Machine-learning estimates, not calculations

Within surrogate DFT-HSE06, the (Sc(Si)–Co(i)) defect complex in 4H-CSi is found to have a binding energy (Sc(Si) (q = -1) + Co(i) (q = +2) -> (Sc(Si)-Co(i)) (q = +1), > 0 is attractive) of 1.59 eV.